Predictions of a model fitted to DFT for known or invented materials.

1. crystalline NiNbN2 on amorphous HfO2 with 2 O/nm² between them: ML-r2SCAN (remark: a learned potential made the glass) unrelaxed work of separation 3.25 J/m²
2. crystalline TaWN2/amorphous HfO2: ML-r2SCAN (remark: a learned potential made the glass) unrelaxed work of separation 1.36 J/m²